# Values estimated by a neural network for materials that may not exist

Within ML-r2SCAN with spin–orbit coupling, C22H26SnN8O6 in #2 is found to have a spin splitting ΔCB of 0 meV.
Within ML-r2SCAN shifted to the HSE06 gap, BaLa2Ge2O7Cl2 in #2 is found to have a RI (long-wavelength limit) of 1.8.
Within ML-r2SCAN+rVV10, Sr4SbAsI2 in #10 is found to have an energy spacing of the two uppermost valence bands of 0.08 eV.
a V2GaC (0001) (P63/mmc)/TaN (100) (Fm-3m) junction was studied in ML-r2SCAN+rVV10, where its contact potential difference Φ(V2GaC) − Φ(TaN) equals 1.8 eV.